Estimated by a model fitted to DFT

formula	method	remark	work of separation W_sep [J/m²]
tetragonal SnO2 (110) on top of cubic YNiBi (110)	estimated r²SCAN+rVV10	-	1.71
tetragonal CaZnF4 (112) on top of rhombohedral YOF (0001)	estimated r²SCAN+rVV10	-	1.24
tetragonal SnO2 (110) on top of cubic ErAuSn (110)	estimated r²SCAN+rVV10	-	2.25
P42/mnm RuO2(110) on C2/m Sc2Si2O7(010)	estimated r²SCAN+rVV10	this method failed a lab check: work of separation	0.96
orthorhombic CrB4 (101) on top of cubic Au (100)	estimated r²SCAN+rVV10	-	2.86
Fm-3m Rh(110) on P3221 SiO2(10-11)	estimated r²SCAN+rVV10	this method failed a lab check: work of separation	2.27
cubic Cr (100) on top of cubic GaSb (111)A	estimated r²SCAN+rVV10	this method failed a lab check: work of separation	2.03
orthorhombic Bi2O2S (110) on top of rhombohedral LaCuO2 (01-12)	estimated r²SCAN+rVV10	-	0.99
Cmcm HfSi2(010) on Cmcm YGe3(021)	estimated r²SCAN+rVV10	-	2.51
tetragonal TaRu (110) on top of rhombohedral As (0001)	estimated r²SCAN+rVV10	-	2.29
P213 CoSi(110) on Fm-3m Ni(111)	estimated r²SCAN+rVV10	-	3.82
cubic Pb (100) on top of tetragonal Cu2CdSnS4 (001)	estimated r²SCAN+rVV10	this method failed a lab check: work of separation	0.52
tetragonal TiAl (110) on top of hexagonal TaS2 (0001)	estimated r²SCAN+rVV10	-	2.11
hexagonal ZrTe (10-11) on top of tetragonal TiAl3 (112)	estimated r²SCAN+rVV10	-	2.48
cubic LuIr2 (110) on top of cubic MgPd (110)	estimated r²SCAN+rVV10	-	3.11
Mo (110)/IrO2 (100) (rutile structure)	estimated r²SCAN+rVV10	this method has passed no lab check, and failed one on pairs that react	4.62
Ag (111)/YTaO4 (010) (M′-fergusonite structure)	estimated r²SCAN+rVV10	this method failed a lab check: a work of adhesion's change between two substrates	0.58
cubic Li (100) on top of tetragonal Pt2Si (101)	estimated r²SCAN+rVV10	-	2.8
P4/mbm KAlF4(001) on P-31m CdAs2O6(10-12)	estimated r²SCAN+rVV10	-	0.36
orthorhombic RuB2 (110) on top of cubic Ca (100)	estimated r²SCAN+rVV10	-	2.61
orthorhombic Ni3B (001) on top of rhombohedral CdCl2 (0001)	estimated r²SCAN+rVV10	this method failed a lab check: work of separation	0.43
tetragonal Ta3B2 (111) on top of tetragonal CuInSe2 (110)	estimated r²SCAN+rVV10	this method failed a lab check: work of separation	2.46
cubic Co2FeAl (100) on top of tetragonal Pt2Si (100)	estimated r²SCAN+rVV10	-	3.67
tetragonal TaMoN (001) on top of cubic PbS (111)	estimated r²SCAN+rVV10	this method failed a lab check: work of separation	0.59